Estimates, from a fitted model

Columns: ML-estimated electronic dielectric constant; ML-estimated formation enthalpy [eV/atom]; ML-estimated melting point [K]
CsRe2S5: 8.0, -0.77, 1355
BaGd2PdS5: 7.3, -1.94, 1772
BaAl2As2Se7: 6.5, -0.88, 1018
Al0.66In0.34N: 4.75, -1.08, 2165
Cs5Sn4F21: 2.04, -2.92, 843
NF3: 1.84, -0.56, 76.7
In0.21Ga0.79N: 5.3, -0.57, 2000
HoMnSe3: 9.7, -1.41, 1474